Estimated by a model fitted to DFT

| formula | method | work of separation [J/m²] |
|---|---|---|
| tetragonal YSi2(103)/tetragonal CoPt(001) interface | ML-r2SCAN+rVV10 | 4.92 |
| C15 YRh2(110)/cubic AuZn(110) interface | ML-r2SCAN+rVV10 | 3.24 |